# Output of a DFT surrogate for known or invented materials (not simulated directly)

BaCaHf3Al4SiO16 (space group P-1) was studied in ML-hybrid DFT (HSE06), where its estimated bandgap equals 6.54 eV.

Within ML-r²SCAN with HSE06's shift, amorphous Al47Si37Ca16 oxide (remark: a learned potential made the glass; this method failed a lab check) is found to have an estimated E_Tauc of 6.29 eV.

Within ML-r²SCAN+rVV10, amorphous Ta-Al-O-N (cation ratio Ta:Al = 74:26, N/(N+O) = 0.6) (remark: a learned potential made the glass) is found to have a Young's modulus E of 153 GPa.

a CoSb2F8(100) slab (space group C2/m) (from the bulk band edges) was studied in ML-DFT (r2SCAN), where its ionization potential (IP) equals 6.56 eV.